crystal; symmetry; case; functional; remark; result
Al2GeO5; Cmcm; -; ML-HSE06 hybrid DFT; -; estimated band gap 6.03 eV
Cu2Hg2Nb; I4/mmm; (411) facet; ML-r2SCAN meta-GGA; -; surface energy per unit area 1.02 J/m2
BAs(001) contacted by Au3Cu; -; -; ML-r2SCAN meta-GGA; -; interfacial energy σ 0.66 J/m2
Ga9Se40Ge51 glass; -; -; ML-r2SCAN+rVV10; a learned potential made the glass; per-atom formation energy -0.14 eV per atom
face-centered cubic aluminium; -; tin dissolved at low concentration; ML-r2SCAN meta-GGA; -; solution energy relative to the elemental solute 1.14 eV
melt-quenched amorphous Si0.67La0.24B0.09O1.02N0.55; -; -; ML-r2SCAN+rVV10; a learned potential made the glass; ρ 3.72 g/cm3
rubidium fluoroberyllate; Pnma; -; ML-r2SCAN meta-GGA; -; modulus of rigidity 16.2 GPa
V(110)/α-cristobalite-structured SiO2(101); -; -; ML-r2SCAN+rVV10 with HSE06 band edges; -; n-type Schottky barrier height 3.17 eV
NbSb6Zn; C2/m; (10-1) facet; an ML model of the study of adsorption in HSE06 (starting from r2SCAN+rVV10's structures); -; adsorption energy E_ads of CO calculated with the HSE06 hybrid functional -0.79 eV
(NH4)2Tl2La2P4O16(OH)2; P-1; -; ML-r2SCAN meta-GGA; -; εs 10.4
MgBiO(BO3); Pnma; Mg migration by the interstitial mechanism, charge: 2, path: the easiest; ML-r2SCAN on a learned potential's paths; -; Em 0.59 eV
AlMgO4Sc; Imma; -; ML-DD-RSH-CAM with spin-orbit coupling; -; estimated band gap 7.90 eV
TlYMgCl6; P-31c; -; ML-HSE06 hybrid DFT; -; estimated band gap 5.28 eV
FeGa; I41/amd; (101) facet; ML-r2SCAN meta-GGA; -; electron work function 4.42 eV
TiGe3 in bilayer form; -; -; ML-r2SCAN+rVV10; this method failed a lab check; interlayer separation energy 0.420 J/m2
amorphous Ta41Al30N29 oxide; -; -; ML-r2SCAN meta-GGA; a learned potential made the glass; dielectric constant κ (static) 11.9